| Compound | Method | Remark | Result |
|---|---|---|---|
| amorphous Si91Ti9 oxynitride with 23% N | ML-r2SCAN | a learned potential made the glass | predicted E$_{g}$ including tail states 2.22 eV |
| melt-quenched amorphous Te$_{76}$As$_{12}$Se$_{9}$S$_{3}$ | ML-HSE06 | a learned potential made the glass | predicted band gap (tail states excluded) 1.24 eV |